Rough figures, taken from calculations and perturbed at random

According to approximate HSE06, Ge on Ga's site next to O on N's site in wurtzite GaN has a complex binding energy for total charge 0 of 0.52 eV.
At the approximate HSE06 level, N on the O site in cubic In2O3 shows a ε(+3/+2) above the valence band maximum of 1.15 eV.
At the approximate HSE06 level, the O_S-H_i pair in molybdenite (MoS2) (space group P63/mmc) shows a complex binding energy with E_F at the conduction band's bottom of 0.55 eV.
According to approximate HSE06, C at a B site next to C in place of one N atom in cubic BN has a binding energy (positive if they attract) (Fermi level at the conduction band's bottom) of 0.93 eV.